Surrogate-model predictions

Silicon-vacancy-assisted migration of silicon-site hydrogen in orthorhombic TiSi2 [Fddd] (C54) was studied in estimated r2SCAN, where its migration barrier equals 0.76 eV.

The vacancy–oxygen complex (Va_F–O_F) in fluorite CaF2 was studied in estimated HSE06, where its E_bind (O_F[-] + Va_F[+] -> (O_F–Va_F)[0], positive if bound) equals 1.03 eV.

Within ML-estimated HSE06, the titanium–arsenic complex (Ti_Zr–As_O) in m-ZrO2 is found to have an E_bind (As_O[-] + Ti_Zr[0] -> (As_O–Ti_Zr)[-], positive if bound) of 0.7 eV.

The manganese–cobalt complex (Mn_i–Co_i) in cubic In2O3 was studied in surrogate HSE06, where its E_bind (Co_i[+] + Mn_i[0] -> (Co_i–Mn_i)[+], positive if bound) equals 0.3 eV.

The lithium–beryllium complex (Li_i–Be_Hf) in monoclinic HfO2 was studied in ML-predicted HSE06, where its E_bind (Be_Hf[0] + Li_i[+] -> (Be_Hf–Li_i)[+], positive if bound) equals 1.31 eV.

Fe_i migration in tetragonal ZrSiO4 [I41/amd] (zircon-type, doubly positive) was studied in ML-r2SCAN, where its migration barrier equals 0.5 eV.

The scandium–gallium complex (Sc_Mg–Ga_Mg) in rock salt MgO was studied in estimated HSE06, where its E_bind (neutral defects, positive if bound) equals 1.5 eV.

Pd_i migration in rhombohedral Al2O3 [R-3c] (corundum, triply positive) was studied in estimated r2SCAN, where its migration barrier equals 3.18 eV.

The sodium–vacancy complex (Na_i–Va_Sb) in zinc blende GaSb [F-43m] was studied in ML-predicted HSE06 (remark: shallow levels aren't counted), where its (0/-) charge transition level above the VBM equals 0.65 eV.

The iron–chlorine complex (Fe_i–Cl_As) in zinc blende GaAs was studied in ML-estimated HSE06, where its E_bind (Cl_As[0] + Fe_i[0] -> (Cl_As–Fe_i)[0], positive if bound) equals 0.51 eV.

O on N's site next to interstitial Na in wurtzite AlN [P63mc] was studied in estimated HSE06 (remark: shallow levels aren't counted), where its (2+/0) charge transition level above the VBM equals 4.11 eV.

The tellurium–fluorine complex (Te_C–F_Si) in 4H-SiC was studied in ML-predicted HSE06, where its E_bind (F_Si[+] + Te_C[2+] -> (F_Si–Te_C)[3+], positive if bound) equals 1.17 eV.